Estimated by a model fitted to DFT

ML-predicted HSE06 gives a nearest-neighbor pair of W replacing a Hf atom and a Nb_Hf substitution in monoclinic HfO2 (P21/c) a binding energy (positive if they attract) (Nb_Hf(+1) + W_Hf(+1) → Nb_Hf–W_Hf(+2)) of -0.11 eV.